Formula  Symmetry  System  Theory  Isochoric heat capacity [MJ/(m³ K)]
distrontium silicide  Fm-3m, No. 225  evaluated at temperature T = 300 K  ML-r2SCAN meta-GGA  1.1
K2Pt3S4  Fddd, No. 70  evaluated at temperature T = 300 K  ML-r2SCAN meta-GGA  1.6
CaCuN  C2/c  at 300 K  ML-r2SCAN meta-GGA  2.3
In2MgVO6  R3, No. 146  evaluated at temperature T = 300 K  ML-r²SCAN+U  2.8
Ho2O2Se  P-3m1, No. 164  evaluated at temperature T = 300 K  ML-r2SCAN meta-GGA  2.1
arsenic pentasulfide  C2/c, No. 15  evaluated at temperature T = 300 K  ML-r²SCAN+rVV10  1.5
Sc6Al3CuSn2P12  Fmm2  at 300 K  ML-r2SCAN meta-GGA  1.9
Na6CdS4  P6_3mc, No. 186  evaluated at temperature T = 300 K  ML-r2SCAN meta-GGA  1.7
CoZrTaO6  P42nm  at 300 K  ML-r²SCAN+U  2.8
Ba3V2MoO9  P-3m1, No. 164  evaluated at temperature T = 300 K  ML-r²SCAN+U  2.6
Sr6ZnRu2O12  I4/mmm, No. 139  evaluated at temperature T = 300 K  ML-r2SCAN meta-GGA  2.5
Y6SeO12  R-3  at 300 K  ML-r2SCAN meta-GGA  2.5
K2ZrAs2S6  P-3, No. 147  evaluated at temperature T = 300 K  ML-r²SCAN+rVV10  1.5
ScPtSb  F-43m  at 300 K  ML-r2SCAN meta-GGA  1.8
argyrodite Li6O(PO4)Cl  -  evaluated at temperature T = 300 K  ML-r2SCAN meta-GGA  2.8
Rb2SrCaBr6  P21/c  at 300 K  ML-r²SCAN+rVV10  1.1
Gd2Y2O4TeF2  P2_1/c, No. 14  evaluated at temperature T = 300 K  ML-r2SCAN meta-GGA  2.1
Cs3K2RbU3O12  I4mm, No. 107  evaluated at temperature T = 300 K  ML-r2SCAN meta-GGA  1.9
Hf3Ti2Ge5O20  P4/n, No. 85  evaluated at temperature T = 300 K  ML-r2SCAN meta-GGA  2.7
MgTaMnNbZnS8  R3, No. 146  evaluated at temperature T = 300 K  ML-r²SCAN+U  1.9
Tm4TaNb3O16  Pca2_1, No. 29  evaluated at temperature T = 300 K  ML-r²SCAN+U  2.6
ordered Hf0.5Ti0.5O2  P2/c, No. 13  evaluated at temperature T = 300 K  ML-r2SCAN meta-GGA  2.9
In15As5Se9S6  Cm, No. 8  evaluated at temperature T = 300 K  ML-r²SCAN+rVV10  1.4
Y2SbAsO8  I4_1/amd, No. 141  evaluated at temperature T = 300 K  ML-r2SCAN meta-GGA  2.4